Machine-learning estimates, not calculations

1. P-3m1 SiTe2(0001) on Fm-3m PbS(111): ML-predicted r2SCAN+rVV10 (remark: this method failed a lab check: work of separation) work of separation 0.23 J/m²
2. Pd(001)/LaAlO3(10−10) (rhombohedral perovskite type) interface: ML-predicted r2SCAN+rVV10 (remark: this method failed a lab check: a work of adhesion's change between two substrates) work of separation 1.24 J/m²
3. Im-3m Cr(100) on I4/mmm K2HgO2(001): ML-predicted r2SCAN+rVV10 (remark: this method failed a lab check: work of separation) work of separation 0.28 J/m²
4. TiB2(10-11)/Ca3WO6(10-1) stack: ML-predicted r2SCAN+rVV10 (remark: this method failed a lab check: work of separation) work of separation 2.04 J/m²
5. SrPd5(10-10)/YbHg(100) stack: ML-predicted r2SCAN+rVV10 work of separation 3.71 J/m²
6. Nb5Ge3(211)/NaInS2(10-11) stack: ML-predicted r2SCAN+rVV10 (remark: this method failed a lab check: work of separation) work of separation 1.09 J/m²
7. Pt(111)/PrPt2(111) stack: ML-predicted r2SCAN+rVV10 work of separation 4.25 J/m²
8. Y2C3(100)/Cu2ZnGeTe4(001) stack: ML-predicted r2SCAN+rVV10 (remark: this method failed a lab check: work of separation) work of separation 2.23 J/m²
9. Na2HgO2(001)/Ca3PN(100) stack: ML-predicted r2SCAN+rVV10 work of separation 0.62 J/m²
10. YB6(110)/ilmenite-type CaSnO3(10-14) stack: ML-predicted r2SCAN+rVV10 (remark: this method failed a lab check: work of separation) work of separation 2.64 J/m²
11. YCo5(0001)/Ta3B2(110) stack: ML-predicted r2SCAN+rVV10 work of separation 4.77 J/m²
12. TiAl(101) on Al-ended Ti2AlC(0001) (211 MAX structure): ML-predicted r2SCAN+rVV10 (remark: this method has passed no lab check, and failed one on pairs that react) work of separation 3.08 J/m²